According to ML-DFT-r2SCAN, the (001) tetragonal DyAgTe2 surface (P-421m) (remark: 4f levels left out) has an ionization potential (IP) of 5.27 eV.

According to ML-r2SCAN+U, the (110) tetragonal MgCo2SbO6 surface (P-4m2) has an ionization potential (IP) of 5.74 eV.

According to ML-r2SCAN+rVV10, the (01-13) trigonal Ca4Cd2Sb2S3 surface (P-3m1) has an ionization potential (IP) of 3.75 eV.

According to ML-DFT-r2SCAN, the (131) surface of Na2SO4 (Cmcm) has an ionization potential (IP) of 6.56 eV.

According to ML-r2SCAN+rVV10, the (110) orthorhombic Ag2SnSe2S surface (Cmc21) has an ionization potential (IP) of 5.70 eV.

According to ML-DFT-r2SCAN, the (010) orthorhombic RbKAl6O4N4 surface (C222) has an ionization potential (IP) of 1.23 eV.

At the ML-DFT-r2SCAN level, the (001) orthorhombic Al2Sb2Te3S3 surface (P212121) shows an ionization potential (IP) of 5.57 eV.

At the ML-DFT-r2SCAN level, the (010) surface of TlLiMgZnSe4 (P2221) shows an ionization potential (IP) of 6.11 eV.

According to ML-r2SCAN+rVV10, the (011) monoclinic LiZnBeAlS4 surface (Pc) has an ionization potential (IP) of 6.40 eV.

At the ML-DFT-r2SCAN level, the (102) tetragonal CsNa2NbS4 surface (I-42m) shows an ionization potential (IP) of 5.05 eV.

According to ML-r2SCAN+rVV10, the (110) cubic CaZn4S5 surface (P213) has an ionization potential (IP) of 6.04 eV.

At the ML-DFT-r2SCAN level, the (11-20) surface of Al2Pu2SnGe2O13 (P312) shows an ionization potential (IP) of 6.45 eV.

According to ML-DFT-r2SCAN, the (02-3) triclinic La8GdSc7O24 surface (P-1) has an ionization potential (IP) of 5.81 eV.

At the ML-DFT-r2SCAN level, the (010) monoclinic Au2Pt3P10 surface (P21/c) shows an ionization potential (IP) of 5.19 eV.

According to ML-DFT-r2SCAN, the (101) surface of Lu2MgTe4 (Pnma) has an ionization potential (IP) of 5.24 eV.

According to ML-r2SCAN+rVV10, the (131) monoclinic Ca3Se2S surface (C2/c) has an ionization potential (IP) of 5.00 eV.

According to ML-r2SCAN+rVV10, the (11-1) monoclinic TlIn2B3S9 surface (Cm) has an ionization potential (IP) of 6.03 eV.

According to ML-DFT-r2SCAN, the (102) surface of AgMg2InS4 (I-42m) has an ionization potential (IP) of 5.97 eV.

According to ML-r2SCAN+rVV10, the (111) surface of orthorhombic Bi2Te3 (bismuth telluride) (Fmm2) has an ionization potential (IP) of 5.16 eV.

According to ML-DFT-r2SCAN, the (011) surface of monoclinic RbBaPO4 (rubidium barium phosphate) (P21/m) has an ionization potential (IP) of 4.52 eV.

At the ML-DFT-r2SCAN level, the (10-17) surface of rhombohedral KMgH3 (potassium magnesium hydride) (R-3m) shows an ionization potential (IP) of 4.45 eV.

According to ML-r2SCAN+rVV10, the (010) orthorhombic Sr3SiI2 surface (Fddd) has an ionization potential (IP) of 2.90 eV.

According to ML-DFT-r2SCAN, the (021) monoclinic LiMgSnSi2N5 surface (P21) has an ionization potential (IP) of 4.73 eV.

At the ML-r2SCAN+rVV10 level, the (011) surface of Ca16AuTi15O48 (P1) shows an ionization potential (IP) of 5.54 eV.

According to ML-DFT-r2SCAN, the (010) orthorhombic MgCuSeO3 surface (Ibca) has an ionization potential (IP) of 5.23 eV.

According to ML-DFT-r2SCAN, the (100) tetragonal Li8N2Se surface (I41md) has an ionization potential (IP) of 3.22 eV.

According to ML-r2SCAN+rVV10, the (13-3) surface of CuAs2O6 (P-1) has an ionization potential (IP) of 7.90 eV.

At the ML-DFT-r2SCAN level, the (110) tetragonal CsAuGeS4 surface (P42/mnm) shows an ionization potential (IP) of 4.92 eV.

At the ML-DFT-r2SCAN level, the (001) surface of LiAlH4 (I41/a) shows an ionization potential (IP) of 6.80 eV.

According to ML-r2SCAN+rVV10, the (100) surface of SbH2F3 (Pc) has an ionization potential (IP) of 7.65 eV.

At the ML-DFT-r2SCAN level, the (112) surface of C18H10N4O4Zn (P-1) shows an ionization potential (IP) of 6.09 eV.

According to ML-DFT-r2SCAN, the (001) orthorhombic Mn2Pb3Br7F3 surface (Pnma) has an ionization potential (IP) of 6.62 eV.